ML-DFT-r2SCAN gives In6Ag3Sn2Ir9 (P4/mbm) a highest plasma frequency of 4.80 eV.